{"formula": "Na₂S(111) [Fm3̄m]/Sr₄As₂O(001) [I4/mmm] heterointerface, coincidence cell 2", "xc": "ML-r2SCAN+rVV10 with HSE06 band edges", "conduction band step from the substrate to the film [eV]": -0.11}
{"formula": "ZrSe₂(0001) [P3̄m1]/GaAs(111)A [F4̄3m] heterointerface, coincidence cell 2", "xc": "ML-r2SCAN+rVV10 with HSE06 band edges", "conduction band step from the substrate to the film [eV]": -0.95}
{"formula": "Ba₃P₄(010) [Fdd2]/CuInS₂(110) [I4̄2d] heterointerface, coincidence cell 2", "xc": "ML-r2SCAN+rVV10 with HSE06 band edges", "conduction band step from the substrate to the film [eV]": 0.49}
{"formula": "ZrO₂(100) [P4₂/nmc]/BaSnO₃(110) [Pm3̄m] heterointerface, coincidence cell 4", "xc": "ML-r2SCAN+rVV10 with HSE06 band edges", "conduction band step from the substrate to the film [eV]": 3.23}
{"formula": "Sb₂AsS₂(201̄) [C2/m]/CsCl(110) [Pm3̄m] heterointerface", "xc": "ML-r2SCAN+rVV10 with HSE06 band edges", "conduction band step from the substrate to the film [eV]": -3.36}
{"formula": "P63mc ZnO(11-20) on R-3m NaErS2(10-14)", "xc": "ML-r2SCAN+rVV10 with HSE06 band edges", "remark": "4f levels left out", "conduction band step from the substrate to the film [eV]": -1.59}
{"formula": "CdAs₂(100) [I4₁22]/Si₃Ge(112) [P4̄m2] [diamond structure (110)] heterointerface", "xc": "ML-r2SCAN+rVV10 with HSE06 band edges", "conduction band step from the substrate to the film [eV]": -0.36}
{"formula": "NaMgF₃(010) [Pnma]/La₂Si₂O₇(011) [P2₁/c] heterointerface", "xc": "ML-r2SCAN+rVV10 with HSE06 band edges", "conduction band step from the substrate to the film [eV]": -0.16}
{"formula": "Pm-3m TlCl(110) on R-3m NaLuS2(0001)", "xc": "ML-r2SCAN+rVV10 with HSE06 band edges", "conduction band step from the substrate to the film [eV]": -1.44}
{"formula": "LaSF(001) [P4/nmm]/ZnSnAs₂(110) [I4̄2d] heterointerface, coincidence cell 4", "xc": "ML-r2SCAN+rVV10 with HSE06 band edges", "conduction band step from the substrate to the film [eV]": -0.48}
{"formula": "Cs₂TeCl₆(110) [Fm3̄m]/MnTe(101̄0) [P6₃/mmc] heterointerface, coincidence cell 2", "xc": "ML-r2SCAN+rVV10 with HSE06 band edges", "conduction band step from the substrate to the film [eV]": -0.35}
{"formula": "CeO₂(110) [Fm3̄m]/RbTmS₂(0001) [R3̄m] heterointerface", "xc": "ML-r2SCAN+rVV10 with HSE06 band edges", "remark": "4f levels left out", "conduction band step from the substrate to the film [eV]": -2.07}
{"formula": "WS₂(0001) [P6₃/mmc]/AlP(111)A [F4̄3m] heterointerface", "xc": "ML-r2SCAN+rVV10 with HSE06 band edges", "conduction band step from the substrate to the film [eV]": -0.97}
{"formula": "ZrO₂(001) [P4₂/nmc]/BN(100) [F4̄3m] heterointerface, coincidence cell 2", "xc": "ML-r2SCAN+rVV10 with HSE06 band edges", "conduction band step from the substrate to the film [eV]": -2.27}
{"formula": "ZnGeAs₂(110) [I4̄2d]/MoO₃(100) [Pnma] heterointerface", "xc": "ML-r2SCAN+rVV10 with HSE06 band edges", "conduction band step from the substrate to the film [eV]": 0.65}
{"formula": "LaAlO₃(011̄2) [R3̄c]/CaS(100) [Fm3̄m] heterointerface", "xc": "ML-r2SCAN+rVV10 with HSE06 band edges", "conduction band step from the substrate to the film [eV]": 0.78}